Crystal & Space group & Method & Vibrational free energy (100 K) [meV/atom] \\
\hline
Rb2Al2Zr3O10 & Fdd2 & ML-r2SCAN meta-GGA & 65.4 \\
CuGe$_2$Sc & P4/nmm, no. 129 & ML-r2SCAN meta-GGA & 26.1 \\
Al$_2$IrLaNi & P4/nmm, no. 129 & ML-r2SCAN meta-GGA & 29.2 \\
AgCu$_2$MnSe$_4$ & I$\bar{4}$2m, no. 121 & ML-r2SCAN meta-GGA & 16.7 \\
BiCaF$_6$In & P312, no. 149 & ML-r²SCAN+U & 29.2 \\
Nd$_2$O$_7$Ti$_2$ pyrochlore & - & ML-r2SCAN meta-GGA & 59.1 \\
O$_4$PtSr$_2$ & I4$_1$/acd, no. 142 & ML-r2SCAN meta-GGA & 51.9 \\
Ag$_8$LiNa$_3$Te$_6$ & P3m1, no. 156 & ML-r2SCAN meta-GGA & 6.4 \\
S$_2$TlY & R$\bar{3}$m, no. 166 & ML-r²SCAN+rVV10 & 20.9 \\
BrSbZn & Cmcm, no. 63 & ML-r2SCAN meta-GGA & 12.5 \\
Ag$_2$BiGaS$_4$ & Pna2$_1$, no. 33 & ML-r2SCAN meta-GGA & 22.2 \\
CdIn$_2$O$_6$Ti & R3, no. 146 & ML-r²SCAN+U & 59.4 \\
C$_3$GdNa$_3$O$_9$ & Ama2, no. 40 & ML-r2SCAN meta-GGA & 93.4 \\
Ba$_3$O$_{15}$Pd$_5$Sr$_3$ & P4bm, no. 100 & ML-r2SCAN meta-GGA & 51.3 \\
BaAgSeF & P4/nmm & ML-r²SCAN+rVV10 & 16.0 \\
CsMo$_2$O$_8$Sc & P4/nmm, no. 129 & ML-r2SCAN meta-GGA & 62.6 \\
As$_2$SSe$_2$ & C2, no. 5 & ML-r²SCAN+rVV10 & 22.8 \\
barium silver erbium oxide (Ba2AgErO4) & P4/mmm & ML-r2SCAN meta-GGA & 37.5 \\
LuAlN2 & Pmc21 & ML-r2SCAN meta-GGA & 74.6 \\
AuNiPt$_2$ & P2$_1$/m, no. 11 & ML-r2SCAN meta-GGA & 16.9 \\
Ba$_3$Mo$_2$O$_9$Sr & C2, no. 5 & ML-r²SCAN+U & 48.9 \\
Al$_3$As$_3$Au$_2$Se$_{12}$ & P$\bar{1}$, no. 2 & ML-r2SCAN meta-GGA & 21.6 \\
O$_2$SrZn & Pnma, no. 62 & ML-r2SCAN meta-GGA & 48.0 \\
ScFeN2 & P3121 & ML-r2SCAN meta-GGA & 68.0 \\
BaLa2MnS5 & I4/mcm & ML-r2SCAN meta-GGA & 25.2 \\
Al$_2$SSe$_2$ & R$\bar{3}$m, no. 166 & ML-r²SCAN+rVV10 & 37.4 \\
CrLiS$_4$Ti & I2$_1$2$_1$2$_1$, no. 24 & ML-r2SCAN meta-GGA & 44.7 \\
CaF$_6$Ti & P2$_1$/c, no. 14 & ML-r2SCAN meta-GGA & 49.7 \\
O$_3$SrZn$_2$ & C2, no. 5 & ML-r2SCAN meta-GGA & 49.5 \\
Ba$_2$HoNbO$_6$ & Cmc2$_1$, no. 36 & ML-r2SCAN meta-GGA & 48.8 \\
Bi$_{17}$MoO$_{36}$Y$_6$ & P1, no. 1 & ML-r2SCAN meta-GGA & 46.6 \\
Ag$_2$CdGeS$_2$Te$_2$ & C2, no. 5 & ML-r2SCAN meta-GGA & 16.5 \\